Approximate values: calculated results with some random noise added.

For the Si(Ga)–V(In) center in monoclinic InGaZnO4 (P2/m, an ordered alloy) (remark: Si_Ga–v_In(+1) can rearrange into a lower defect; the host may rearrange around Si_Ga–v_In(+1); Si_Ga–v_In(0) can rearrange into a lower defect; Si_Ga–v_In can rearrange into a lower defect), the metastable transition level above valence band (+1/0) at the approximate r²SCAN level of theory is about -0.2 eV.
In approximate PBE0, the metastable transition level above valence band (-2/-3) associated with a V(Y) center in C-type Y2O3 is about 2.2 eV.
Modelling the Ga(Al)–La(Al) center in alpha-Al2O3 (R-3c) with approximate r²SCAN, one finds that the metastable transition level above valence band (-1/-2) is 6.73 eV.
We report the approximate HSE metastable transition level above valence band (+4/+3) for the La(Hf)–N(O) center in orthorhombic HfO2 (Pca21) (remark: La_Hf–N_O(+4) has rearranged away from the named sites; La_Hf–N_O(+4) may not be converged) as about 1.10 eV.
Entry for the As(Si)–H(i) center in 4H-SiC: approximate r²SCAN metastable transition level above valence band (+2/+1) = 1.69 eV.
Within the approximate PBE0 approximation, the metastable transition level above valence band (-3/-4) for a V(Zr) center in monoclinic HfZrO4 (Pc, an ordered alloy) (remark: v_Zr can rearrange into a lower defect) takes the value about 2.13 eV.
[approximate HSE] The metastable transition level above valence band (0/-1) for the Ge(Al)–Mg(Al) center in alpha-Al2O3 (R-3c) is about 5.96 eV.
This section concerns the Ga(Mg)–N(O) center in MgO (remark: Ga_Mg–N_O(+4) may not be converged), whose metastable transition level above valence band (+4/+3) in approximate r²SCAN is about -0.4 eV.
Approximate HSE | C on O's site next to Sc on Zr's site in monoclinic ZrO2 (P21/c) | metastable transition level above valence band (+1/0) | about 3.22 eV
In the case of the Sn(Si)–Si(i) center in Si, the metastable transition level above valence band (+1/0) from approximate HSE is 0.67 eV.
Our approximate r²SCAN estimate of the metastable transition level above valence band (+1/0) for the Ca(Y)–N(O) center in cubic Y2O3 is about 1.54 eV.
